Estimates, from a fitted model

For each compound: ML-estimated melting temperature [K]; ML-estimated Debye temperature [kelvin]; ML-estimated coefficient of thermal conductivity [W/(m K)]; ML-estimated shear modulus [GPa]; ML-estimated heat of formation [eV per atom]
Cs2LaCl5 | 1018, 166, 0.69, 8, -2.56
Br3EuRb | 957, 141, 0.83, 8, -2.26
RbNdBr4 | 903, 134, 0.60, 7.4, -2.18
SrScTi4N7 | 2098, 656, 3.93, 120, -1.67
CoZn | 1321, 401, 43.7, 61, -0.11
BaI4 | 722, 111, 0.490, 6.6, -1.25
K2Cs3Ca2HgBr11 | 850, 128, 0.369, 7.2, -1.95
In3Ge2 | 466, 177, 19.4, 17, 0.01